# A fitted model's guesses (not simulated directly)

## Mo3Ti gate electrode on a-HfO2
ML-r²SCAN results
remark: a learned potential made the glass; this method failed a lab check
Φm,eff: 3.78 eV

## crystalline Ta3TiN4 gate electrode on a-ZrO2, interfacial oxygen 4.5 nm⁻²
ML-r²SCAN results
remark: a learned potential made the glass; this method failed a lab check
Φm,eff: 4.41 eV

## crystalline IrNi gate electrode on a-HfO2
ML-r²SCAN results
remark: a learned potential made the glass; this method failed a lab check
Φm,eff: 4.89 eV

## Bi3Tl gate electrode on a-SiO2
ML-r²SCAN results
remark: a learned potential made the glass; this method failed a lab check
Φm,eff: 3.88 eV

## crystalline TaPb on amorphous ZrO2 with 2 O/nm² between them
ML-r²SCAN results
remark: a learned potential made the glass; this method failed a lab check
Φm,eff: 3.89 eV

## CaNb gate electrode on a-ZrO2, interfacial oxygen 7 nm⁻²
ML-r²SCAN results
remark: a learned potential made the glass; this method failed a lab check
Φm,eff: 3.49 eV

## Zn3Nb gate electrode on a-ZrO2
ML-r²SCAN results
remark: a learned potential made the glass; this method failed a lab check
Φm,eff: 3.93 eV

## W3V gate electrode on a-ZrO2, interfacial oxygen 7 nm⁻²
ML-r²SCAN results
remark: a learned potential made the glass; this method failed a lab check
Φm,eff: 4.24 eV

## Cr3Rh gate electrode on a-HfSiO4, interfacial oxygen 7 nm⁻²
ML-r²SCAN results
remark: a learned potential made the glass; this method failed a lab check
Φm,eff: 5.20 eV

## Ta3Mo gate electrode on a-Al2O3
ML-r²SCAN results
remark: a learned potential made the glass; this method failed a lab check
Φm,eff: 3.90 eV

## CdNb gate electrode on a-Al2O3, interfacial oxygen 7 nm⁻²
ML-r²SCAN results
remark: a learned potential made the glass; this method failed a lab check
Φm,eff: 4.76 eV

## crystalline Zr3NiC4 gate electrode on a-Al2O3, interfacial oxygen 4.5 nm⁻²
ML-r²SCAN results
remark: a learned potential made the glass; this method failed a lab check
Φm,eff: 3.79 eV

## crystalline Pd3Al gate electrode on a-ZrO2
ML-r²SCAN results
remark: a learned potential made the glass; this method failed a lab check
Φm,eff: 4.50 eV

## crystalline PtW gate electrode on a-ZrO2
ML-r²SCAN results
remark: a learned potential made the glass; this method failed a lab check
Φm,eff: 4.39 eV

## crystalline Cu3Os gate electrode on a-Al2O3, interfacial oxygen 4.5 nm⁻²
ML-r²SCAN results
remark: a learned potential made the glass; this method failed a lab check
Φm,eff: 5.59 eV

## V3Os gate electrode on a-HfO2
ML-r²SCAN results
remark: a learned potential made the glass; this method failed a lab check
Φm,eff: 3.87 eV

## Au3Lu gate electrode on a-SiO2
ML-r²SCAN results
remark: a learned potential made the glass; this method failed a lab check
Φm,eff: 4.09 eV

## crystalline Mo3AlC4 on amorphous HfSiO4
ML-r²SCAN results
remark: a learned potential made the glass; this method failed a lab check
Φm,eff: 4.30 eV

## crystalline Ta3YN4 gate electrode on a-ZrO2
ML-r²SCAN results
remark: a learned potential made the glass; this method failed a lab check
Φm,eff: 3.68 eV

## FePt gate electrode on a-ZrO2
ML-r²SCAN results
remark: a learned potential made the glass; this method failed a lab check
Φm,eff: 4.74 eV

## crystalline Zr3WC4 gate electrode on a-Al2O3, interfacial oxygen 2 nm⁻²
ML-r²SCAN results
remark: a learned potential made the glass; this method failed a lab check
Φm,eff: 4.87 eV

## W3Ba gate electrode on a-SiO2
ML-r²SCAN results
remark: a learned potential made the glass; this method failed a lab check
Φm,eff: 2.91 eV

## TiAg gate electrode on a-SiO2
ML-r²SCAN results
remark: a learned potential made the glass; this method failed a lab check
Φm,eff: 3.87 eV

## Ti3Ta gate electrode on a-Al2O3, interfacial oxygen 7 nm⁻²
ML-r²SCAN results
remark: a learned potential made the glass; this method failed a lab check
Φm,eff: 3.72 eV

## Ru3Rh gate electrode on a-ZrO2
ML-r²SCAN results
remark: a learned potential made the glass; this method failed a lab check
Φm,eff: 4.55 eV

## largely disordered LaW on amorphous SiO2
ML-r²SCAN results
remark: a learned potential made the glass; this method failed a lab check
Φm,eff: 2.97 eV

## Hf3Sn gate electrode on a-SiO2
ML-r²SCAN results
remark: a learned potential made the glass; this method failed a lab check
Φm,eff: 4.04 eV

## Mg3Al gate electrode on a-ZrO2
ML-r²SCAN results
remark: a learned potential made the glass; this method failed a lab check
Φm,eff: 3.51 eV

## CdMg gate electrode on a-ZrO2, interfacial oxygen 7 nm⁻²
ML-r²SCAN results
remark: a learned potential made the glass; this method failed a lab check
Φm,eff: 3.83 eV

## CrV gate electrode on a-HfO2
ML-r²SCAN results
remark: a learned potential made the glass; this method failed a lab check
Φm,eff: 3.81 eV

## Be3Ta gate electrode on a-ZrO2
ML-r²SCAN results
remark: a learned potential made the glass; this method failed a lab check
Φm,eff: 3.81 eV

## crystalline PtC gate electrode on a-HfO2, interfacial oxygen 7 nm⁻²
ML-r²SCAN results
remark: a learned potential made the glass; this method failed a lab check
Φm,eff: 5.07 eV